Q: What does ML-r²SCAN give for BaCr10O15 in Cmce, No. 64?
A: The ε_∞ is 9.2.

Task: estimate the ML-r²SCAN result for barium hexafluorohafnate in Cmme, No. 67.
Answer: ε_∞ 2.41